Compound & Functional & Remark & Result \\
\hline
carbon(100) (Fd$\bar{3}$m) on top of zinc telluride (110) (F$\bar{4}$3m) & ML-r²SCAN+rVV10 with HSE06 band edges & - & valence offset (film less substrate) -0.14 eV \\
amorphous SiO2/HfO2 with an oxide layer of 50% Ag and 50% Ti & ML-r²SCAN & a learned potential made the glass; this method failed a lab check; the HfO2 is largely crystalline & threshold shift -0.639 V \\